Machine-learning estimates, not calculations

sapphire (alumina), Si at the Al position paired with Sb at the Al position (Si_Al–Sb_Al); estimated HSE06; Eb (neutral defects, positive if bound) 1.45 eV
monoclinic zirconia [P21/c], Na at the Zr position paired with N at the O position (Na_Zr–N_O); ML-HSE06; Eb ((N_O–Na_Zr)⁵⁺ formed from N_O⁴⁺ + Na_Zr⁺, positive if bound) 2.57 eV
monoclinic hafnium oxide, diffusion of interstitial Fe, q = 0; surrogate r2SCAN; migration barrier 2.31 eV
4H-silicon carbide, vanadium at an interstitial site paired with F at the C position; estimated HSE06; Eb (p-type limit, EF = Ev, positive if bound) -2.36 eV
wurtzite gallium nitride, Si at the N position paired with Be at the Ga position (Si_N–Be_Ga); ML-HSE06; Eb (EF = Ev + Eg/2, positive if bound) 0.76 eV